Estimates, from a fitted model

For each compound: ML-estimated θ_D [kelvins]; ML-estimated modulus of rigidity [GPa]; ML-estimated bulk modulus K [GPa]; ML-estimated thermal conductivity κ [W/(cm K)]
LaSr$_{4}$P$_{11.92}$Pt$_{0.08}$ 320 29.6 47.5 0.013
YPbW2O8 310 43.3 108 0.018
BaGdAgSe3 210 25.5 47.7 0.009
In5FeP3 270 37.3 73 0.028
V$_{2}$Ni$_{0.833}$Rh$_{0.017}$Se$_{4}$ 270 37.7 81 0.024
CaO$_{3}$ 490 38.5 79 0.026
Ba$_{0.85}$Ir$_{4}$As$_{10.8}$Sb$_{1.2}$ 310 73 135 0.046
Nd$_{6}$CrSe$_{12}$ 230 31.9 74 0.009